| formula | symmetry | method | energy difference from the first conduction band to the next with the same spin [eV] |
|---|---|---|---|
| Cs<sub>2</sub>MnCl<sub>4</sub>F<sub>2</sub> | No. 81 | ML-r2SCAN+U | 0.07 |
| PbMn2Ti2O7 | Imm2 | ML-r2SCAN+U | 0.07 |
| C<sub>14</sub>H<sub>26</sub>AuF<sub>6</sub>N<sub>10</sub>Ni<sub>2</sub>O<sub>4</sub>V | No. 2 | ML-r2SCAN+rVV10 | 0.14 |
| K7Na3AgIr3Br24 | P21/c | ML-r2SCAN+rVV10 | 0.01 |
| InCrNbO6 | P42nm | ML-r2SCAN+U | 0.00 |
| K<sub>4</sub>La<sub>2</sub>Fe<sub>2</sub>HgBr<sub>8</sub>F<sub>8</sub> | No. 12 | ML-r2SCAN+U+rVV10 | 0.25 |
| Cr<sub>2</sub>GaCo<sub>3</sub>O<sub>8</sub> | No. 63 | ML-r2SCAN+U | 0.01 |
| Na<sub>3</sub>Ca<sub>3</sub>Mn<sub>2</sub>Co<sub>3</sub>F<sub>25</sub> | No. 1 | ML-r2SCAN+U | 0.11 |
| K<sub>4</sub>NiF<sub>6</sub> | No. 167 | ML-r2SCAN+U | 0.00 |
| Cs2LiV3F12 | R-3 | ML-r2SCAN+U | 0.01 |
| Sr<sub>2</sub>CaCu<sub>2</sub>O<sub>4</sub>Cl<sub>2</sub> | No. 139 | ML-DFT-r2SCAN | 0.00 |
| Na<sub>2</sub>CuSnF<sub>8</sub> | No. 12 | ML-r2SCAN+U | 2.32 |